Estimated by a model fitted to DFT

Formula & Functional & Remark & Separation work [J/m2] \\
\hline
trinickel phosphide (110) on a cubic carbon(111) substrate & ML-r2SCAN+rVV10 & this method failed a lab check: work of separation & 4.59 \\
zirconium dodecaboride (110) on a zirconium monotelluride (10$\bar{1}$0) substrate & ML-r2SCAN+rVV10 & - & 1.26 \\
P6/mmm ThNi2(0001) on Pnma SrY2O4(001) & ML-r2SCAN+rVV10 & this method failed a lab check: work of separation & 1.41 \\
copper germanium telluride (101) on a hafnium(10$\bar{1}$1) substrate & ML-r2SCAN+rVV10 & - & 2.72 \\